{"formula": "tetragonal Mg3Ir8Ge4", "sg": "I4mm, No. 107", "xc": "ML-r²SCAN", "shear modulus G [GPa]": 85}